Estimated by a model fitted to DFT

| crystal | space group | system | theory | remark | result |
|---|---|---|---|---|---|
| zircon, ZrSiO4 | - | S on O's site next to a vacancy of Zr | ML-HSE06 | shallow levels aren't counted | thermodynamic charge transition level (+2/0) from the valence band 2.23 eV |
| hexagonal La2O3 | - | Na occupying one La site as a nearest neighbour of a vacant O site | ML-predicted HSE06 | shallow levels aren't counted | ε(+2/0) referenced to the valence band edge 0.98 eV |
| low quartz (SiO2) | - | Ga_Si-Y_Si complex | ML-HSE06 | shallow levels aren't counted | 0/-1 level relative to the VBM 1.96 eV |
| diamond | - | I substituting C and migrating via a C vacancy [0] | ML-predicted r2SCAN | - | kinetic barrier to long-range diffusion 9.91 eV |
| zinc-blende SiC | - | Sc occupying one C site adjacent to an interstitial Na atom | surrogate HSE06 | shallow levels aren't counted | transition level above valence band (+1/0) 1.16 eV |
| Ga2O3 | C2/m | interstitial Ba diffusion, β-phase, charge +2 | ML-predicted r2SCAN | - | energy barrier for diffusion (excluding formation) 1.16 eV |
| Hf0.5Zr0.5O2 in hafnia's polar orthorhombic form, with Hf and Zr in alternate (001) planes | - | Na on Zr's site next to Y on Hf's site | ML-HSE06 | shallow levels aren't counted | ε(0/-1) − E_V 1.01 eV |
| monoclinic HfO2 | P21/c | Te on the O sublattice immediately neighbouring one Sn atom in place of a host Hf atom | ML-HSE06 | - | binding energy for E_F pinned at the host's own trapped hole's level -0.03 eV |